# Values estimated by a neural network for materials that may not exist

At the ML-r²SCAN+rVV10 with HSE06 band edges level, Pm-3m KNiF3(100) on C2/m Al2O3(100) shows a VBM of KNiF3 relative to Al2O3 of -0.90 eV.